Calculated results with some random noise added

1. SiC, Al_Si with a neighbouring V_Si in charge state -1, 4H, unpaired electrons: 2: approximate HSE06 migration barrier (within the (0 0 1) plane) 5.86 eV
2. diamond cubic Si in Fd-3m, first-neighbour pair formed by an extra Cu atom between lattice sites and Al occupying one Si site: approximate HSE06 binding energy with pair and constituents neutral 1.73 eV
3. polar orthorhombic HfO2, substitutional N on the O site immediately neighbouring the Mg-on-Hf substitution: approximate HSE06 (remark: Mg_Hf–N_O(-1) has rearranged away from the named sites; the host may rearrange around Mg_Hf–N_O(-1)) charge-conserving binding energy for Mg_Hf(-2) + N_O(+1) → Mg_Hf–N_O(-1) 0.86 eV
4. α-Al2O3, 1NN complex of substitutional Zn on the Al site with an extra Cu atom between lattice sites: approximate HSE06 (remark: Zn_Al–Cu_i can rearrange into a lower defect) neutral-state association energy 7.27 eV